Machine-learning estimates for materials that may not exist (not calculations)

[ML-r2SCAN with HSE06 band edges] interface between Pd₃Pb and SiGe(100) (remark: this method failed a lab check): Schottky barrier height for electrons = 0.75 eV
[ML-r2SCAN with HSE06 band edges] IrSi on diamond(110) (remark: this method failed a lab check): Schottky barrier height for electrons = 4.54 eV
[ML-r2SCAN with HSE06 band edges] interface between Ca₅Si₃ and Ge(110) (remark: this method failed a lab check): Schottky barrier height for electrons = 0.63 eV
[ML-r2SCAN with HSE06 band edges] ZrIr3 on c-BN(001) (remark: this method failed a lab check): Schottky barrier height for electrons = 3.74 eV